PtSO (No. 129), (001) facet by an ML model of the study of adsorption in HSE06 (starting from r²SCAN's structures) -> E_ads of OH (HSE06) 1.58 eV
InNi2Pu2 (No. 127), (001) facet by an ML model of the study of adsorption in HSE06+D4 (starting from r²SCAN's structures) -> ΔE_ads(H2O) at the HSE06-D4 level -0.66 eV
MgIn2Pd2 (No. 164), (01-11) facet by ML-RPBE -> COOH adsorption energy (RPBE) -0.42 eV
Ta5Hf4 (No. 12), (31-2) facet by ML-RPBE -> energy of oxygen adsorption with the revised Perdew–Burke–Ernzerhof (RPBE) functional -2.91 eV
BiPd2Li (No. 225), (331) facet by ML-r²SCAN -> ΔE_CO* (r2SCAN) -1.20 eV
LaAg2In2 (I4/mmm), (103) surface by ML-RPBE -> CO adsorption energy (RPBE) -0.55 eV
aluminium antimonide (AlSb) (No. 216), (110) facet by ML-RPBE -> energy of nitrogen adsorption with the revised Perdew–Burke–Ernzerhof (RPBE) functional 0.89 eV
K2Ag2GeSe4 (Fddd), (010) surface by an ML model of the study of adsorption in HSE06 (starting from r²SCAN's structures) -> E_ads of CO (HSE06) -0.12 eV